1. hexagonal Hf(0001) on tetragonal La2O2Te(102): ML-r2SCAN+rVV10 with HSE06 band edges (remark: this method failed a lab check) Schottky barrier height for electrons 0.76 eV
2. tetragonal TiSb2(112) on cubic CaS(100): ML-r2SCAN+rVV10 with HSE06 band edges (remark: this method failed a lab check) Schottky barrier height for electrons 1.32 eV
3. monoclinic Ta6S(100) on cubic SiGe(110): ML-r2SCAN+rVV10 with HSE06 band edges (remark: this method failed a lab check) Schottky barrier height for electrons 0.70 eV
4. Pm-3m NiAl(110) on I-42m Cu2CdSiTe4(103): ML-r2SCAN+rVV10 with HSE06 band edges (remark: this method failed a lab check) Schottky barrier height for electrons 0.67 eV
5. hexagonal Mg(10-11) on orthorhombic SrSnO3(101), lattice match 2: ML-r2SCAN+rVV10 with HSE06 band edges (remark: this method failed a lab check) Schottky barrier height for electrons -0.37 eV
6. P21/c MoO2(010) on R-3c Ga2O3(0001): ML-r2SCAN+rVV10 with HSE06 band edges (remark: this method failed a lab check) Schottky barrier height for electrons 2.81 eV
7. hexagonal WC(10-10) on monoclinic GdNbO4(110): ML-r2SCAN+rVV10 with HSE06 band edges (remark: this method failed a lab check; 4f levels left out) Schottky barrier height for electrons 3.07 eV
8. cubic NiAl(110) on vacancy-ordered double perovskite Cs2ZrCl6(110): ML-r2SCAN+rVV10 with HSE06 band edges (remark: this method failed a lab check) Schottky barrier height for electrons 0.99 eV
9. pyrite-type PdSb2(100) on rhombohedral Al2O3(0001): ML-r2SCAN+rVV10 with HSE06 band edges (remark: this method failed a lab check) Schottky barrier height for electrons 5.28 eV
10. cubic Fe(100) on cubic ScPdSb(100): ML-r2SCAN+rVV10 with HSE06 band edges (remark: this method failed a lab check) Schottky barrier height for electrons 0.50 eV
11. face-centered cubic Ag(100) on hexagonal YCuO2(11-22): ML-r2SCAN+rVV10 with HSE06 band edges (remark: this method failed a lab check) Schottky barrier height for electrons 2.28 eV
12. cubic TiN(100) on cubic ZnSe(100): ML-r2SCAN+rVV10 with HSE06 band edges (remark: this method failed a lab check) Schottky barrier height for electrons 0.45 eV
13. fcc Rh(110) on skutterudite FeSb3(110): ML-r2SCAN+rVV10 with HSE06 band edges (remark: this method failed a lab check) Schottky barrier height for electrons 0.54 eV
14. P63/mmc Cr2AlC(0001) on Pa-3 PtAs2(110): ML-r2SCAN+rVV10 with HSE06 band edges (remark: this method failed a lab check) Schottky barrier height for electrons 0.25 eV
15. I4/mmm HfH2(101) on P63/mmc MoS2(0001): ML-r2SCAN+rVV10 with HSE06 band edges (remark: this method failed a lab check) Schottky barrier height for electrons 0.46 eV
16. Pnma SrRuO3(100) on P4mm PbTiO3(100): ML-r2SCAN+rVV10 with HSE06 band edges (remark: this method failed a lab check) Schottky barrier height for electrons 1.00 eV
17. monoclinic Hf2Te(100) on orthorhombic Ta3N5(001): ML-r2SCAN+rVV10 with HSE06 band edges (remark: this method failed a lab check) Schottky barrier height for electrons 0.08 eV
18. fcc Rh(111) on cubic ZnSe(110), lattice match 2: ML-r2SCAN+rVV10 with HSE06 band edges (remark: this method failed a lab check) Schottky barrier height for electrons 0.62 eV
19. orthorhombic V2C(010) on tetragonal InGaP2(112) [zincblende (110)]: ML-r2SCAN+rVV10 with HSE06 band edges (remark: this method failed a lab check) Schottky barrier height for electrons 0.94 eV
20. Pm-3m Sr3SnO(111) on Pnma Ca2SiO4(010): ML-r2SCAN+rVV10 with HSE06 band edges (remark: this method failed a lab check) Schottky barrier height for electrons 1.23 eV
21. hexagonal WB2(10-12) on cubic AlP(100): ML-r2SCAN+rVV10 with HSE06 band edges (remark: this method failed a lab check) Schottky barrier height for electrons 0.95 eV
22. Fm-3m VN(100) on P63/mmc Ga5Si3N(0001): ML-r2SCAN+rVV10 with HSE06 band edges (remark: this method failed a lab check) Schottky barrier height for electrons 0.54 eV
23. cubic TaN(100) on orthorhombic BaTiO3(100): ML-r2SCAN+rVV10 with HSE06 band edges (remark: this method failed a lab check) Schottky barrier height for electrons 0.20 eV
24. Fm-3m TiN(100) on Fm-3m CsH(100): ML-r2SCAN+rVV10 with HSE06 band edges (remark: this method failed a lab check) Schottky barrier height for electrons 0.16 eV